| crystal | symmetry | case | theory | remark | result |
|---|---|---|---|---|---|
| (110)-oriented Ta7InTe2 surface | P4/mmm | - | ML-DFT (r2SCAN) | - | surface energy σ 1.05 J m⁻² |
| GaP/In0.375Al0.625P on Al0.6875Ga0.3125P(001) | - | - | ML-HSE06 with spin–orbit coupling | this method failed a lab check | electron barrier from GaP into In0.375Al0.625P -0.41 eV |
| Ta | Im-3m | dilute limit of Ni doping | ML-DFT (r2SCAN) | - | enthalpy of solution from the pure element 0.19 eV |
| Ga7Ge2S3Cl19 | P212121 | - | ML-r2SCAN+rVV10, quasi-harmonic to first order | - | mean linear thermal expansion coefficient at 300 K from r2SCAN 27.1 10⁻⁶/K |
| β-AlGaO3/β-(InxGa1−x)2O3 (x = 0.25) heterostructure, coherently strained to (010)-oriented β-AlGaO3 | - | - | an ML model of a dielectric-dependent hybrid with spin–orbit coupling | this method failed a lab check | electron barrier from β-AlGaO3 into β-In0.5Ga1.5O3 -1.74 eV |
| (111)-oriented K5InSe4 surface | Pbca | - | ML-r2SCAN+rVV10 | - | ionization potential 3.28 eV |
| amorphous SiO2/HfO2 with an oxide layer of 50% B and 50% Pd | - | - | ML-DFT (r2SCAN) | a learned potential made the glass; this method failed a lab check; the HfO2 is largely crystalline | Vth change -0.389 V |
| amorphous Sn39Te61 | - | - | ML-r2SCAN+rVV10 | a learned potential made the glass | formation energy -0.08 eV per atom |
| BaRh2Si4S6 | Pbca | vacancy on the Rh sublattice (V_Rh) | ML-r2SCAN with HSE06 band edges | further charges may be stable | (0/-) level relative to the valence band maximum 1.43 eV |
| amorphous Co75Ta15Ga10 | - | - | ML-DFT (r2SCAN) | a learned potential made the glass | formation energy 0.03 eV per atom |
| orthorhombic dicalcium germanide (001)/orthorhombic phosphorus(010) junction | - | - | ML-r2SCAN+rVV10 with HSE06 band edges | - | hole barrier from Ca2Ge into P 0.14 eV |
| (110)-oriented LiYSiS4 surface | P21/m | from the bulk band edges | ML-hybrid DFT (HSE06) | - | ionization potential 7.02 eV |
| (211)-oriented GaAsSe3 surface | P-43n | - | ML-DFT (r2SCAN) | - | surface energy σ 0.14 J m⁻² |
| NiPd2Sn3Se3 | Pca21 | - | ML-DFT (r2SCAN) | - | formation energy -0.43 eV per atom |
| Y6Ta2HfC2N7 | R3m | - | ML-DFT (r2SCAN) | - | estimated band gap 0.00 eV |
| lead metastannate/CaxPb1−xHfO3 (x = 0.5) heterostructure, coherently strained to (001)-oriented NaTa0.25Nb0.75O3 | - | - | an ML model of a dielectric-dependent hybrid with spin–orbit coupling | this method failed a lab check | hole barrier from PbSnO3 into Ca0.5Pb0.5HfO3 -0.61 eV |